formula & symmetry & case & method & remark & result \\
\hline
Gd contact on 6H-SiC (0001) & - & - & ML-r²SCAN & - & interface energy 0.62 J/m² \\
K3La2CeS6 & C2/m & - & ML-r2SCAN+rVV10 & - & shear modulus 25.1 GPa \\
TaSi$_{2}$ (10$\bar{1}$0) (P6$_{4}$22) on top of TaON (100) (P2$_{1}$/c) & - & - & ML-r2SCAN+rVV10 & this method failed a lab check & work of separation 2.21 J/m² \\
Ca2LaCu4Ga2 & C2/m & - & ML-r²SCAN & - & plasma frequency 3.58 eV \\
VZnAs$_{2}$O$_{7}$ & P2$_{1}$/c, no. 14 & - & ML-r2SCAN+U & without LO-TO splitting & top optical phonon 963 cm-1 \\
BeO (10$\bar{1}$0) (P6$_{3}$mc) on top of CdSe (11$\bar{2}$0) (P6$_{3}$mc) & - & - & ML-r2SCAN+rVV10 & this method failed a lab check & work of separation 0.39 J/m² \\
GaP0.375Sb0.625/In0.0625Ga0.9375P on GaAs(001) & - & - & ML-HSE06 + spin-orbit coupling & this method failed a lab check & electron barrier from the first layer into the second -0.17 eV \\
I-42d MgGeP2(110) on P-3m1 BaMg2P2(0001) & - & - & ML-r2SCAN+rVV10 & this method failed a lab check & work of separation 0.95 J/m² \\
TiCa$_{2}$BaSe$_{5}$ & Immm, no. 71 & - & ML-r²SCAN & - & estimated band gap 0.16 eV \\
Ga$_{6}$ScY & Amm2, no. 38 & - & ML-r²SCAN & - & energy of formation -0.49 eV/atom \\
a-ZrO$_{2}$ with a crystalline Y$_{3}$Al overlayer & - & - & ML-r²SCAN & a learned potential made the glass; this method failed a lab check & effective work function 3.51 eV \\
dysprosium oxide fluoride (DyOF) & P4/nmm, no. 129 & F on the Dy site & ML-HSE06 & further charges may be stable; 4f levels left out & transition level above valence band (0/-1) 2.04 eV \\
Cs2Li2PuO4 & C2/m & - & ML-r²SCAN & - & hole mass 19.5 m_e \\
Co$_{3}$NiO$_{7}$ & P$\bar{1}$, no. 2 & - & ML-r²SCAN & - & energy of formation -1.09 eV/atom \\
melt-quenched amorphous 62SiO$_{2}$-38ZnO (mol%) & - & - & ML-r²SCAN & a learned potential made the glass & static dielectric constant 6.23 \\
In$_{6}$Cd$_{2}$Si$_{2}$AsP$_{9}$ & P2, no. 3 & temperature: 300 & ML-r2SCAN+rVV10 & - & mean lattice thermal conductivity with one isotope of each element at 300 K by the Boltzmann equation in r2SCAN 14.7 W/(m K) \\
amorphous Si44As8Se9Te39 & - & - & an ML model of a learned potential & - & density 4.01 g/cm³ \\
ML InSe/NiAl (110) interface & - & - & ML-r2SCAN+rVV10 with HSE06 band edges & this method failed a lab check & electron barrier 0.49 eV \\
La4CBiTe & Cmcm & - & ML-HSE06 & - & estimated band gap 0.00 eV \\
AgZn2InSe4 & I-4 & - & ML-r2SCANh & - & static permittivity 9.8 \\
a-SiO$_{0.44}$N$_{1.04}$–ML WS$_{2}$ interface & - & - & ML-r2SCAN with hybrid band edges & a learned potential made the glass; this method failed a lab check & electron barrier 1.90 eV \\
WAcO$_{4}$ & Cmcm, no. 63 & (001) slab & ML-RPBE & - & adsorption energy of CO by RPBE -0.61 eV \\
Co (0001)/TaC (110) interface & - & - & ML-r2SCAN+rVV10 & this method failed a lab check & work of separation 4.48 J/m² \\
Ti$_{12}$Cs$_{2}$O$_{25}$ & P1, no. 1 & - & ML-HSE06 & - & static permittivity 28.2 \\
Na$_{3}$SbO$_{3}$ & I$\bar{4}$3m, no. 217 & - & ML-r²SCAN & - & energy of formation -1.65 eV/atom \\
ML h-BN/Mo (100) interface & - & - & ML-r2SCAN+rVV10 with HSE06 band edges & this method failed a lab check & electron barrier 1.91 eV \\
DySiBO5 & P31 & - & ML-HSE06 & - & electronic permittivity 3.11 \\
Hf$_{2}$Ga contact on AlN (0001) & - & - & ML-r²SCAN & - & interface energy 1.46 J/m² \\
SnHgSr$_{2}$Se$_{4}$ & P2/m, no. 10 & - & ML-r2SCAN and r2SCAN+rVV10 & - & static permittivity 45.7 \\
melt-quenched amorphous Sb$_{16}$Ga$_{36}$Te$_{48}$ & - & - & ML-r²SCAN & a learned potential made the glass & static dielectric constant 20.7 \\
SnCd$_{2}$SiP$_{4}$ & P2/c, no. 13 & neutral Cd vacancy, μ_Cd at the Cd-rich limit & ML-r²SCAN & - & defect formation energy 2.79 eV \\
Ruddlesden-Popper Zr$_{3}$Ba$_{4}$S$_{10}$ & I4/mmm, no. 139 & temperature: 300 & ML-r²SCAN & - & mean lattice thermal conductivity with one isotope of each element at 300 K by the Boltzmann equation in r2SCAN 1.59 W/(m K) \\